Predictions of a model fitted to DFT for materials that may not exist (not simulated directly)

ML-HSE predicts that Np2UBi3O11 (Immm) has an ε∞ of 5.50.
ML-PBE0 predicts that Lu4HfO8 (Cmc21) has an ε∞ of 3.44.
ML-r²SCAN predicts that Fe19Hf12O48 (P-1) has a rigidity modulus of 72 GPa.
ML-r²SCAN predicts that Ti2RhPdIn2 (P-6m2) has a predicted band gap of 0.00 eV.